compound; symmetry; case; method; remark; result
Cu2MoSrGe2N2; P4mm, tetragonal; -; ML-PBEsol; -; shear modulus 61 GPa
TiAlSi; Cmcm; (010) surface; ML-RPBE; -; ΔE_N (RPBE) -0.59 eV
Ba2La(CO3)3F; P21/m; -; ML-r2SCAN; -; ε_inf 2.90
Sb4Se4(021) surface; C2/c, monoclinic; -; ML-r²SCAN+rVV10; -; ionisation energy 4.96 eV
crystalline Os3Ru on amorphous HfO2; -; -; ML-r2SCAN; a learned potential made the glass; unrelaxed interfacial separation energy per unit area 1.64 J m⁻²
La3Pt8Ga; R3m; -; ML-r2SCAN; -; estimated Eg 0.00 eV
Be3Mg5BaH3N5; Cmm2, orthorhombic; -; ML-HSE06; -; estimated Eg 3.41 eV
barium magnesium tungstate(31-1) surface; C2/m, monoclinic; -; ML-r2SCAN; -; ionisation energy 5.74 eV